Machine-learning estimates, not calculations

{"formula": "3C-SiC", "sg": "F-43m", "case": "interstitial Be next to interstitial Ni", "xc": "surrogate HSE", "remark": "shallow levels aren't counted", "(2+/0) transition level below the conduction band [eV]": 0.25}
{"formula": "β-Ga2O3", "sg": "#12", "case": "beryllium dopant on a gallium site next to a nitrogen interstitial (Be_Ga–N_i)", "xc": "estimated HSE", "remark": "shallow levels aren't counted", "(-/2-) double acceptor level below the conduction band [eV]": 0.65}
{"formula": "HfZrO4", "sg": "Pc", "case": "Cd on Zr's site next to interstitial Mn, an ordered alloy", "xc": "estimated HSE", "remark": "shallow levels aren't counted", "(+/0) donor level below the conduction band [eV]": 2.96}
{"formula": "wurtzite BeO", "case": "oxygen vacancy next to a chromium interstitial (V_O–Cr_i)", "xc": "surrogate HSE", "remark": "shallow levels aren't counted", "(3+/2+) triple donor level below the conduction band [eV]": 7.37}
{"formula": "C", "sg": "Fd-3m", "case": "Mg on C's site next to interstitial Cu", "xc": "ML-predicted HSE", "remark": "shallow levels aren't counted", "(0/-) acceptor level below the conduction band [eV]": 2.96}
{"formula": "cubic Y2O3", "sg": "Ia-3", "case": "K on Y's site next to Sn on Y's site", "xc": "ML-predicted HSE", "remark": "shallow levels aren't counted", "(-/3-) transition level below the conduction band [eV]": 1.14}
{"formula": "cubic Sc2O3", "case": "aluminum dopant on a scandium site next to the scandium vacancy (Al_Sc–V_Sc)", "xc": "ML-estimated HSE", "remark": "shallow levels aren't counted", "(+/0) donor level below the conduction band [eV]": 4.66}
{"formula": "baddeleyite (ZrO2)", "case": "lanthanum dopant on a zirconium site next to a silicon dopant on an oxygen site (La_Zr–Si_O)", "xc": "surrogate HSE", "remark": "shallow levels aren't counted", "(+/0) donor level below the conduction band [eV]": 2.09}
{"formula": "tungstenite (WS2)", "sg": "#194", "case": "gallium dopant on a tungsten site next to a molybdenum dopant on a tungsten site (Ga_W–Mo_W)", "xc": "ML-HSE", "remark": "shallow levels aren't counted", "(2-/3-) triple acceptor level below the conduction band [eV]": 0.39}
{"formula": "cubic CaF2", "sg": "#225", "case": "arsenic dopant on a calcium site next to an arsenic dopant on a calcium site (As_Ca–As_Ca)", "xc": "estimated HSE", "remark": "shallow levels aren't counted", "(4-/6-) transition level below the conduction band [eV]": 0.94}
{"formula": "α-Al2O3", "sg": "R-3c", "case": "Ca on Al's site next to Sb on Al's site", "xc": "surrogate HSE", "remark": "shallow levels aren't counted", "(+/-) transition level below the conduction band [eV]": 3.09}
{"formula": "ferroelectric orthorhombic HfO2", "case": "lanthanum dopant on a hafnium site next to an oxygen-on-hafnium antisite (La_Hf–O_Hf)", "xc": "ML-estimated HSE", "remark": "shallow levels aren't counted", "(0/-) acceptor level below the conduction band [eV]": 4.51}